## rhombohedral SrLa3Cd3BiSe8F4 (R3m, rhombohedral)
ML-G0W0 with spin-orbit coupling results
predicted E_g: 2.17 eV

## solid solution of lithium in gold at a temperature of 550 K
ML-r²SCAN results
free energy of grain boundary segregation: -0.08 eV